{"formula": "silver antimonate–sodium antimonate heterointerface (substrate: AgNbO3(001))", "xc": "an ML model of a dielectric-dependent hybrid+SOC", "remark": "this method failed a lab check", "conduction-band offset (NaSbO3 minus AgSbO3) [eV]": 0.9}
{"formula": "Sc2(PO4)Cl", "sg": "C2/c, No. 15", "xc": "ML-r²SCAN+U", "B_0 [GPa]": 94}
{"formula": "SrAgAs", "sg": "P-62m, No. 189", "xc": "ML-HSE06", "predicted E_g [eV]": 0.1}
{"formula": "Y2O3", "sg": "Pnma, No. 62", "case": "Mg-for-Y substitution, under the most favorable growth conditions for the defect", "xc": "ML-r²SCAN with HSE06 band edges", "remark": "further charges may be stable", "formation energy for E_F in the middle of the band gap [eV]": 0.9}
{"formula": "amorphous As31S23Se22Te24", "xc": "ML-r2SCAN", "remark": "a learned potential made the glass", "low-frequency dielectric constant": 14}
{"formula": "Ba8Ca2P6O25", "sg": "P3", "xc": "ML-r2SCAN", "E_form [eV atom⁻¹]": -3.1}
{"formula": "Ba2La17", "sg": "R-3m, No. 166", "case": "(10-11)-oriented surface", "xc": "ML-r²SCAN+rVV10", "γ_surf [J m-2]": 0.8}
{"formula": "Sr12ScAl3Cu12", "sg": "Pmmn, No. 59", "case": "(001)-oriented surface", "xc": "ML-r2SCAN", "work function [eV]": 2.5}